GdZnSi in P63/mmc by ML-DFT-r2SCAN -> volume 20 Å^3/atom
Ca5Sm9Mg2TaGa3 in P312 by ML-DFT-r2SCAN -> volume 31 Å^3/atom
SrDy2PtO5 in P4/mbm by ML-DFT-r2SCAN -> volume 14 Å^3/atom
NaLiSnCl6 in P312 by ML-r2SCAN+U -> volume 25 Å^3/atom
MgSiAsP in I-4 by ML-DFT-HSE06 -> volume 22 Å^3/atom
FeCo4Ni3 in R-3m by ML-DFT-r2SCAN -> volume 11 Å^3/atom
Fe3Co3SeO8 in C2/m by ML-DFT-r2SCAN -> volume 11 Å^3/atom
In2Ga2Ge in P4/mbm by ML-DFT-r2SCAN -> volume 22 Å^3/atom
AcSiH in Cmcm by ML-DFT-HSE06 -> volume 21 Å^3/atom
Zr40Co7Hg3Pb21 in P63/mcm by ML-DFT-r2SCAN -> volume 22 Å^3/atom
Fe4GaGe in P-62m by ML-DFT-r2SCAN -> volume 13 Å^3/atom
Mg2Hg3Te5 in P21 by ML-r2SCAN+rVV10 -> volume 34 Å^3/atom